Surrogate-model predictions

At the ML-HSE06 level, the 1NN complex of O substituting for Zr with substitutional As on the Hf site in HfZrO4 in Pc (an ordered alloy) (remark: shallow levels aren't counted) shows a -7/-8 transition level relative to the CBM (downward) of 0.02 eV.
According to ML-HSE06, the C_O-Fe_In complex in bixbyite In2O3 (remark: shallow levels aren't counted) has a ε(+3/+1) measured down from the conduction band edge of 0.05 eV.